Estimates, from a fitted model

Columns: ML-estimated resistivity [μΩ cm]; ML-estimated formation enthalpy [eV/atom]
Ni3Te4: 44.9 -0.25
Ge1 Ni2 Sc1: 85 -0.67
VPdSi: 196 -0.55
HfZrTaTiMnC5: 126 -0.80
Ba2.25Ca0.75NaN: 149 -0.41
Bi5Se3: 135 -0.21
Cr3O2: 146 -1.42
B2 C1 Pd2 Sr1: 60 -0.44